About these data: all values are estimated by a machine-learned model of the named method and are neither calculated nor measured. Some random noise has been added.

The entry for an empty Si lattice site and the Be-on-Si substitution side by side in Si records the estimated HSE06 pair binding energy (energy of the isolated neutral defects minus that of the neutral pair) as 1.5 eV.
Here the cluster binding energy (isolated neutral vacancy and dopants minus the neutral cluster) for a vacancy with one As and three Mg on neighbouring lattice sites in Ge is given by estimated HSE06 as 4.66 eV.
Estimated HSE06 defect binding energy (pair and separate parts all uncharged, positive means bound) for the 1NN complex of the Pt interstitial with Ca occupying one Ge site in SiGe (F-43m): about 3.4 eV.
For a single Na atom replacing Ge in the first coordination shell of a single vacancy in germanium, the neutral-state binding energy expected from estimated HSE06 is 2.4 eV.
Going by estimated HSE06, the total binding energy (energy released on assembling the neutral cluster from isolated neutral defects) for a dopant-vacancy complex of composition Te3V in Si (Fd-3m) should be 8.13 eV.
We consider a single Sn4V defect in Ge, for which the estimated HSE06 total binding energy (energy released on assembling the neutral cluster from isolated neutral defects) is about 2.42 eV.
The total cluster binding energy for a vacancy whose nearest neighbours include one B and one Be in Ge (Fd-3m) (remark: all defects neutral), according to estimated HSE06, is 1.0 eV.
Estimated HSE06 | Cd on the Si sublattice adjacent to one Mo atom in an interstitial position in Si | pair binding strength (energy by which the neutral pair lies below its separate neutral constituents) | 1.8 eV
Our estimated HSE06 estimate of the binding energy of the added interstitial for germanium containing interstitial F attached to a vacancy decorated with four P on adjacent substitutional sites (remark: all defects neutral) is 1.2 eV.
System: a cluster of one Be and one C substituted next to a vacancy in germanium; functional: estimated HSE06; total binding energy (energy released on assembling the neutral cluster from isolated neutral defects): about 1.1 eV.
The stepwise interstitial binding energy obtained with estimated HSE06 for the defect in Ge (Fd-3m) made by adding Mo at an interstitial site to a vacancy whose nearest neighbours include one S (remark: all defects neutral) is 2.9 eV.
Evaluating the sequential binding energy (energy with which the preformed neutral cluster holds one further neutral interstitial) for a vacancy decorated with two Sn on adjacent substitutional sites in germanium with an interstitial Ti atom attached with estimated HSE06 gives 2.51 eV.
In the estimated HSE06 description of a single S3V defect in Si after capturing one Ti atom in an interstitial position (remark: all defects neutral), the stepwise interstitial binding energy is 2.2 eV.
For a system consisting of the Ru_Si substitutional defect directly beside the Sc_i defect in SiGe (remark: all defects neutral), the estimated HSE06 pairwise binding energy is 1.76 eV.
If you need the pair binding energy (neutral charge states, negative if unbound) for one Nb atom in place of a host Si atom with the Ba_Si substitutional defect as its nearest neighbour in silicon, estimated HSE06 gives 3.6 eV.
